Estimates from a network trained on simulations for materials that may not exist:

Ba$_{5}$Al$_{2}$Ge$_{3}$Te$_{13}$ (R$\bar{3}$m, #166) by ML-HSE06 -> electronic contribution to the dielectric constant 7.43
Pt(111)/rock salt-structured TaN(001) by ML-r2SCAN+rVV10 (remark: this method failed a lab check) -> work of separation (WoS) 4.21 J/m^2
crystalline Lu$_{3}$Al/ZrO$_{2}$ interface, interfacial oxygen 4.5 nm⁻² by ML-r2SCAN (remark: a learned potential made the glass; this method failed a lab check) -> effective gate work function φ$_{m}$,eff 3.46 eV
RhCu8 (I4/mmm) by ML-r2SCAN -> plasma frequency ω$_{p}$ 5.52 eV